# A fitted model's guesses for real and hypothetical materials (not simulated directly)

Ni4Ir3WO18 [Pm]
functional: ML-r2SCAN+U
E_f: -1.00 eV/atom

Ga9Ba9Ge5 [Imma]
functional: ML-PBEsol
E_f: -0.55 eV/atom

Cu2Mg3O4F2 [I4/mmm]
functional: ML-r2SCAN
E_f: -2.34 eV/atom

Hf5ZrN4 [Pmmm]
functional: ML-r2SCAN
E_f: -1.56 eV/atom

Ti2KSbO6 [P2/m]
functional: ML-PBE0
E_f: -2.56 eV/atom

MgCa3N4H8F4 [P1]
functional: ML-HSE06
E_f: -1.62 eV/atom

Ti2MgCaTe2O10 [P-1]
functional: ML-r2SCAN
E_f: -2.48 eV/atom

Rh2CoTi3 [P4/mmm]
functional: ML-r2SCAN
E_f: -0.67 eV/atom